ScHf4Au3Pt2Sn2Bi2Se (Imm2) by ML-r2SCAN => bulk modulus 116 GPa